About these data: all values are estimated by a machine-learned model of the named method and are neither calculated nor measured. Some random noise has been added.

The ML-predicted r²SCAN segregation energy (best interface site versus semiconductor bulk, negative values favour pile-up) for interstitial nickel at the buried interface of VSi2 (CrSi2 type)-covered Ge(001) (remark: an idealized interface) is about -2.10 eV.
For the interfacial dopant segregation energy of substitutional zinc at the Pt2Ge/Ge(001) interface (remark: an idealized interface), ML-predicted r²SCAN yields -1.0 eV.
ML-predicted r²SCAN interface segregation energy (referenced to the dopant inside the semiconductor, negative if the best interface site attracts it) for an interstitial vanadium atom where ZrSi2 meets Ge(001) (remark: an idealized interface): -2.94 eV.
If ML-predicted r²SCAN is used for arsenic substituting for Si at the interface between Ni3Ge and Si(001) (remark: an idealized interface), the resulting segregation energy is -0.96 eV.
The predicted segregation energy (energy change on moving the dopant from inside the semiconductor to its most stable interface site) for one sulfur atom in an interstitial position located at the SiGe(110)/V5Si3 boundary (remark: an idealized interface), using ML-predicted r²SCAN, is -3.22 eV.
Question: For silicon occupying one Ge site at the interface of a-SiO2 on Ge(001) (remark: an idealized interface; a learned potential made the glass), what is the interfacial segregation energy in ML-predicted r²SCAN? Answer: about -1.6 eV.
We report the ML-predicted r²SCAN segregation energy per dopant atom for sulfur on the Si sublattice at the buried interface of Y5Ge3 (Mn5Si3 type)-covered Si(111) (remark: an idealized interface) as -4.6 eV.
The table lists the ML-predicted r²SCAN segregation energy for an interface between WN and Si(110) containing an interstitial zirconium atom (remark: an idealized interface) as -3.17 eV.
What does ML-predicted r²SCAN give for the dopant segregation energy of the chromium interstitial in the interfacial region of Ti2Pd/Si(110) (remark: an idealized interface)? -1.8 eV.
Applied to the chromium interstitial at the buried interface of YGe-covered Si(111) (remark: an idealized interface), ML-predicted r²SCAN gives the interfacial dopant segregation energy as -1.7 eV.
Entry for substitutional boron sitting between the YPb3 film and the Ge(001) surface (remark: an idealized interface): ML-predicted r²SCAN dopant segregation energy (best interface site relative to the semiconductor interior, negative if the interface is preferred) = about -1.4 eV.
For a system consisting of the Au_i defect at the boundary between Ge(001) and a film of CoSi2 (remark: an idealized interface), the ML-predicted r²SCAN segregation energy (dopant energy at the best interface site minus that inside the semiconductor) is -2.67 eV.
